Sc3RuC4 on top of diamond (110)
functional: ML-r2SCAN with HSE06 band edges
remark: this method failed a lab check
φBn: 4.34 eV

Ge5S7 [C2/m]
functional: ML-GGA-PBEsol
shear modulus μ: 13.5 GPa

BaGa deposited on a-SiO2
functional: ML-r²SCAN
remark: a learned potential made the glass; this method failed a lab check
effective workfunction Φ_eff: 2.79 eV

K3AsSe3 [P213], at 300 K
functional: ML-r2SCAN+rVV10
κL (isotopically pure): 0.39 W m-1 K-1

Gd3Si5 on top of β-Ga2O3 (-201)
functional: ML-r2SCAN with HSE06 band edges
remark: this method failed a lab check; 4f levels left out
φBn: -0.28 eV

BaCa2ZnS4 [Cmcm]
functional: ML-r²SCAN
estimated energy band gap: 2.47 eV

Ce (001) on a rock salt-structured BaO (001) substrate
functional: ML-r2SCAN+rVV10
remark: this method failed a lab check
ideal work of separation (W_sep): 1.02 J/m²

Ca4HfMoS8 [Fd-3m]
functional: ML-r2SCAN, quasi-harmonic to first order
average linear CTE at 300 K (r2SCAN): 9.2 10⁻⁶/K

BaNb2O6 [C2/m], (20-1) surface, from the bulk band edges
functional: ML-HSE06
VBM depth below vacuum: 8.77 eV

TiPtAuAl [F-43m]
functional: ML-r²SCAN
estimated energy band gap: 0.00 eV

Mn2Ir5GeB2 [P4/mbm], neutral vacant Mn site, Mn-rich
functional: ML-r²SCAN
E_f: 1.61 eV

CaMn2AuF11 [R3m]
functional: ML-r2SCAN+U
hole effective mass: 6.5 m0

Sr4Re6O19 [I23], (211)-oriented surface
functional: ML-r²SCAN
r2SCAN-calculated oxygen adsorption energy ΔE_O: -1.02 eV

stack with a mixed oxide of yttrium (75%) and actinium (25%) between amorphous SiO2 and amorphous HfO2
functional: ML-r²SCAN
remark: a learned potential made the glass; this method failed a lab check; the HfO2 is largely crystalline
Vth change: -0.459 V

Rh2NbGa [Fm-3m]
functional: ML-r²SCAN
estimated energy band gap: 0.00 eV

α-CaF2 (111)/rhombohedral InF3 (0001) heterojunction
functional: ML-r2SCAN+rVV10 with HSE06 band edges
valence band offset Ev(film) − Ev(substrate): 0.93 eV

β-Ga0.75Al1.25O3–β-Ga1.25Al0.75O3 heterointerface grown on β-In0.25Ga1.75O3(010)
functional: an ML model of a dielectric-dependent hybrid+SOC
remark: this method failed a lab check
valence band offset Ev(first layer) − Ev(second layer): -0.09 eV

Mg3Cu3Bi2Rh2O12 [P21]
functional: ML-r²SCAN
effective mass of electrons: 5.8 m0

ZnTe homobilayer
functional: ML-r2SCAN+rVV10
remark: this method failed a lab check
interfacial work of separation: 0.287 J/m²

monolayer HfSe2 on Tl(10-10)
functional: ML-r2SCAN+rVV10 with HSE06 band edges
remark: this method failed a lab check
φBn: 0.18 eV

V3Ir on top of Ga2AsSb (001)
functional: ML-r²SCAN
interfacial energy: 1.23 J/m²

amorphous Ti59Bi31W10 oxide
functional: ML-r2SCAN with HSE06's shift
remark: a learned potential made the glass; this method failed a lab check
estimated Tauc band gap: 3.70 eV

Tl2HgGeSe4 [I-42m], interstitial Fe
functional: an ML model of the study of a defect (r2SCAN+rVV10, against HSE06's band edges)
remark: further charges may be stable
formation energy of the defect with the Fermi level at mid-gap, under growth conditions that favour it: 1.43 eV

LiCrF5 [C2/c]
functional: ML-r²SCAN
ΔHf: -2.89 eV per atom